Estimates, from a fitted model

# ML-estimated polycrystalline Poisson's ratio; ML-estimated Young's modulus [GPa]; ML-estimated highest optical mode frequency [wavenumbers]; ML-estimated Vickers hardness H_V [GPa]
Lu3O24Yb13 is 0.27, 180, 646, 9.7
HfFeCuN is 0.29, 240, 522, 8.5
Ba0.92Ni4Sb6.24Sn5.76 is 0.27, 110, 206, 5.2
YbFe2 is 0.28, 110, 253, 3.89
Cmcm NdO3 is 0.31, 120, 919, 4.99
CuSi0.245Ge0.735 is 0.29, 130, 336, 5.1
GdSiNi is 0.29, 130, 331, 5.9
AgGa(SeO4)2 is 0.30, 67, 959, 3.92